Surrogate-model predictions

compound, case, functional, binding energy with pair and constituents neutral [eV]
bixbyite In2O3, La substituting for In and Ni at an interstitial site on neighbouring sites, ML-estimated HSE06, 0.15